Task: estimate the ML-DFT (r2SCAN) result for Nb₁₁RhC₂₄ (No. 74).
Answer: atomisation energy per atom 7.24 eV/atom

Task: estimate the ML-DFT (r2SCAN) result for La₅AsS₄ (No. 71).
Answer: atomisation energy per atom 5.78 eV/atom

Q: What does ML-DFT (r2SCAN) give for Ba₁₇ZnRh₁₁ (No. 8)?
A: The atomisation energy per atom is 3.51 eV/atom.

Task: estimate the ML-DFT (r2SCAN) result for Ba2YZr2Mn2NbO10 (P4/nmm).
Answer: atomisation energy per atom 6.45 eV/atom

Task: estimate the ML-DFT (r2SCAN) result for CsAs (No. 19).
Answer: atomisation energy per atom 2.38 eV/atom

Q: What does ML-DFT (r2SCAN) give for La₂TiGa₃Ru₂Rh₂ (No. 189)?
A: The atomisation energy per atom is 5.08 eV/atom.

Q: What does ML-DFT (r2SCAN) give for La₁₀GeAu₃ (No. 194)?
A: The atomisation energy per atom is 4.36 eV/atom.

Q: What does ML-DFT (r2SCAN) give for NdTh₂MnCo₄Si₆ (No. 164)?
A: The atomisation energy per atom is 5.34 eV/atom.

Q: What does ML-DFT (r2SCAN) give for NaTl₂GaF₆ (No. 225)?
A: The atomisation energy per atom is 3.94 eV/atom.

Q: What does ML-r2SCAN+rVV10 give for C₁₄H₁₅I₅S₄ (No. 2)?
A: The atomisation energy per atom is 4.29 eV/atom.

Task: estimate the ML-DFT (r2SCAN) result for Au₆Zn₅In (No. 65).
Answer: atomisation energy per atom 2.69 eV/atom

Q: What does ML-DFT (r2SCAN) give for IrGa₆ (No. 162)?
A: The atomisation energy per atom is 3.60 eV/atom.

Q: What does ML-r2SCAN+rVV10 give for KAgUSe3 (Cmcm)?
A: The atomisation energy per atom is 4.30 eV/atom.

Task: estimate the ML-DFT (r2SCAN) result for AgIr₂MgBa (No. 129).
Answer: atomisation energy per atom 4.34 eV/atom

Q: What does ML-DFT (r2SCAN) give for Mn₂BeRu₂O₆ (No. 136)?
A: The atomisation energy per atom is 5.30 eV/atom.

Task: estimate the ML-r2SCAN+rVV10 result for In₃Cd₂GeBr₉ (No. 164).
Answer: atomisation energy per atom 2.66 eV/atom

Task: estimate the ML-r2SCAN+rVV10 result for Cu₂Sb₃S₄ (No. 215).
Answer: atomisation energy per atom 3.38 eV/atom

Task: estimate the ML-r2SCAN+rVV10 result for Ga6IrRh2 (Fddd).
Answer: atomisation energy per atom 4.60 eV/atom

Task: estimate the ML-r2SCAN+rVV10 result for Ba₂Zn₆Cd₃HgTe₁₂ (No. 156).
Answer: atomisation energy per atom 2.74 eV/atom

Task: estimate the ML-DFT (r2SCAN) result for Sc₂CuNi₃ (No. 65).
Answer: atomisation energy per atom 4.65 eV/atom

Task: estimate the ML-DFT (r2SCAN) result for Na₆Y₂Sb₂Rh₃ (No. 6).
Answer: atomisation energy per atom 3.22 eV/atom

Task: estimate the ML-DFT (r2SCAN) result for TcTa₄PaC₃ (No. 186).
Answer: atomisation energy per atom 7.89 eV/atom

Task: estimate the ML-DFT (r2SCAN) result for CaAlPtGe₂ (No. 119).
Answer: atomisation energy per atom 4.50 eV/atom

Q: What does ML-DFT (r2SCAN) give for Zn₃BSb (No. 221)?
A: The atomisation energy per atom is 2.39 eV/atom.